{"compound": "SrAgAu", "space_group": "C2/m", "method": "ML-r²SCAN", "C44 [GPa]": 23.5}
{"compound": "Sc₂Cd₄Ag₂₄Sb₉", "space_group": "Pmm2", "method": "ML-r²SCAN", "C44 [GPa]": 22.6}
{"compound": "Ca4Pd2Al3", "space_group": "C2/m", "method": "ML-r²SCAN", "C44 [GPa]": 34.9}
{"compound": "La₄Co₂F₅", "space_group": "C2/m", "method": "ML-r²SCAN", "C44 [GPa]": 29.0}
{"compound": "ZrTiPd6", "space_group": "P4/mmm", "method": "ML-r²SCAN", "C44 [GPa]": 108.1}
{"compound": "Ce₂CuO₂", "space_group": "I4/mmm", "method": "ML-r²SCAN", "C44 [GPa]": 17.4}
{"compound": "Au₈GaAl₂", "space_group": "C2/m", "method": "ML-r²SCAN", "C44 [GPa]": 33.3}
{"compound": "Zr₂InNi₄PtAu", "space_group": "C2", "method": "ML-r²SCAN", "C44 [GPa]": 78.8}
{"compound": "Er4Bi8Se16ICl3", "space_group": "P1", "method": "ML-r²SCAN", "C44 [GPa]": 17.5}
{"compound": "Nb₆CdAl", "space_group": "Pm-3", "method": "ML-r²SCAN", "C44 [GPa]": 32.3}
{"compound": "Ca₃MoSi₃", "space_group": "P6₃/m", "method": "ML-r²SCAN", "C44 [GPa]": 42.2}
{"compound": "Zr₃Ru₄Zn", "space_group": "P4/mmm", "method": "ML-r²SCAN", "C44 [GPa]": 73.8}
{"compound": "Pu₁₅Co₂NiS₂₂", "space_group": "Immm", "method": "ML-r²SCAN", "C44 [GPa]": 31.9}
{"compound": "TaReSi₄", "space_group": "P4/mmm", "method": "ML-r²SCAN", "C44 [GPa]": 202.6}
{"compound": "Y7Ni3", "space_group": "P63mc", "method": "ML-r²SCAN", "C44 [GPa]": 15.8}
{"compound": "Cu₂Bi₄Te", "space_group": "C2/m", "method": "ML-r2SCAN+rVV10", "C44 [GPa]": 16.6}